In place of calculations or measurements, all entries below give a machine-learned model's estimate of what the named method would yield. Some random noise has been added.

Result for the N interstitial at the interface that Ge(110) forms with Li (bcc) (remark: an idealized interface), surrogate DFT-r2SCAN level, interface segregation energy: -2.98 eV.
The binding energy Eb (positive = bound) for neutral defects that surrogate DFT-HSE06 assigns to a defect pair of a Cu interstitial and a vanadium interstitial in monoclinic ZrO₂ is 0.2 eV.
The surrogate DFT-r2SCAN segregation energy (dopant energy at the best interface site minus that inside the semiconductor) for the Al_Si substitutional defect at the interface of Si(110) with an overlayer of LaGe (remark: an idealized interface) is -1.3 eV.
Density functional theory with surrogate DFT-HSE06 puts the E_bind (neutral pair from neutral constituents, energy released on pairing) for a La dopant on a Zn site complexed with the O vacancy (La_Zn–V_O) in zinc oxide at about 0.5 eV.
At the surrogate r²SCAN+rVV10 level, the relaxed separation work (lower of the values for leaving the impurity on the film or on the substrate) for the Cu(001)/wurtzite-structured ZnO(10-10) boundary decorated with 5.0 atoms/nm² of O (remark: this method failed a lab check: a work of adhesion's change between two substrates) is 1.3 J m-2.
Applied to B on the Si sublattice in the interfacial region of ScAl3/Si(110) (remark: an idealized interface), surrogate DFT-r2SCAN gives the segregation energy as -1.0 eV.
Modelling the complex formed by a Si-for-O substitution and a vanadium-for-Zn substitution in zinc(II) oxide (ZnO) with surrogate DFT-HSE06, one finds that the pair binding energy for neutral pair from neutral constituents (> 0 is attractive) is about 2.5 eV.
For Re(0001) on MnP-structured PdSi(011) with 3.2e14 B atoms per square centimetre between them (remark: not checked against measurements), the surrogate DFT-r2SCAN relaxed film-substrate work of separation is 3.1 J m-2.
The surrogate DFT-HSE06 prediction for the binding energy (positive if they attract) (between neutral defects) of the O_i-H_O associate in quartz-type GeO2 is about 4.2 eV.
Using surrogate DFT-HSE06, we find that the binding energy (energy released when two neutral defects form a neutral pair) for a defect pair in ML WS2 with Ca at a site normally held by W next to an extra Mo atom on the monolayer is 5.5 eV.
For the association energy (positive means attraction) for neutral defects for a nickel–carbon defect pair (Ni_Ge–C_i) in tetragonal germania, the surrogate DFT-HSE06 value is about 1.52 eV.
The surrogate DFT-r2SCAN value of the interfacial segregation energy for one Na atom in an interstitial position at the junction of YSn3 and Ge(100) (remark: an idealized interface) is -1.3 eV.
Based on surrogate DFT-HSE06, the defect-defect binding energy for ML MoTe2 with a single Sb atom replacing Mo sitting right next to Sb substituting for Te (remark: all defects neutral) is estimated at about 0.7 eV.
For the NiAl(110)/CrB-structured VB(101) boundary decorated with 4.4 F atoms per square nanometre (remark: this method has passed no lab check, and failed one on pairs that react), the surrogate r²SCAN+rVV10 work of adhesion (energy per area to part the interface into relaxed surfaces, leaving the impurity where the energy is lower) is 2.1 J m-2.
With exchange and correlation described by surrogate r²SCAN+rVV10, the relaxed adhesion energy (work per area to split the interface, minimized over which surface keeps the impurity) for the TiN(001)/SiO2(001) (α-cristobalite type) stack with P at 0.20 monolayer coverage between the layers (remark: this method failed a lab check: a work of adhesion's change between two substrates) is 1.31 J m-2.
In the surrogate DFT-r2SCAN description of the Rh(111)-on-lithium niobate-structured LiTaO3(10-10) interface carrying 12.8 atoms of B per square nanometre (remark: not checked against measurements), the work of separation (relaxed separated slabs minus the joined interface, per unit area, with the impurity on its preferred side) is 1.4 J m-2.
